# Values estimated by a neural network for materials that may not exist (not first-principles results)

Crystal; Space group; Theory; m_e* [m0]
BrCa₂Sb; C2/c; ML-r2SCAN+rVV10; 0.45
C12H20N6O2; P-1; ML-r2SCAN+rVV10; 5.3
AlBr₅Sr; C2/c; ML-r2SCAN+rVV10; 0.39
InPSiTe; P6₃mc; ML-HSE06 with spin-orbit coupling where it matters, over all directions; 0.32
ruthenium diarsenide; Pnnm; ML-r2SCAN+rVV10; 0.72
C₈H₁₀Co₂N₄O₁₀S; P-1; ML-r2SCAN+rVV10; 11.4
Ba₆Mo₃Nd₂O₁₈Y; R3m; ML-r2SCAN+U; 1.95
C₁₂H₁₀CoN₂O₆; C2/c; ML-r2SCAN+rVV10; 6.6
BH₆P; Pmn2₁; ML-r2SCAN+rVV10; 0.94
I₂O₁₁Te₆; Cmcm; ML-r2SCAN+rVV10; 1.11
PdB26N27; P1; ML-HSE06 with spin-orbit coupling where it matters, over all directions; 3.2
B₂CuK₃S₇; P2₁/c; ML-r2SCAN+rVV10; 3.3
Cs₂O₅Os; Fmm2; ML-r2SCAN+rVV10; 4.7
AgCsPRb; P2₁/m; ML-r2SCAN+rVV10; 0.39
Cd3Ga4TeSe8S3; C2; ML-DFT-r2SCAN; 0.58
C13H6O4S5; Cm; ML-r2SCAN+rVV10; 5.6
tellurium(VI) oxide; P2₁2₁2₁; ML-DFT-r2SCAN; 0.40
COPb; Cmce; ML-DFT-r2SCAN; 0.43
H₂O₁₀S₂U; Pmc2₁; ML-DFT-r2SCAN; 39
As₄Ca₃Ge₂; P2₁/c; ML-r2SCAN+rVV10; 0.52
CdF₅Rh; C2/c; ML-DFT-r2SCAN; 1.64
Ba₂LuNpO₆; Fm-3m; ML-DFT-r2SCAN; 18.3
Mg8UO4(SO4)7; Cmm2; ML-DFT-r2SCAN; 42
terbium orthoniobate; I4₁/amd; ML-DFT-r2SCAN; 1.00
Cl₉HNb₃STh; P-1; ML-r2SCAN+rVV10; 11.3
CaMnTe₂; P-3m1; ML-r2SCAN+rVV10; 0.57
PuCu4B3Te2O14; Pa-3; ML-DFT-r2SCAN; 11.6
C7H6ClN5; P21/c; ML-r2SCAN+rVV10; 5.8
Br₃Pb; C2/m; ML-r2SCAN+rVV10; 1.68
potassium aluminium sulfate; P-3m1; ML-DFT-r2SCAN; 0.56
Br₂F₇Rb; P-1; ML-DFT-r2SCAN; 3.7
In₂O₆OsZn; P2₁/m; ML-r2SCAN+U; 0.63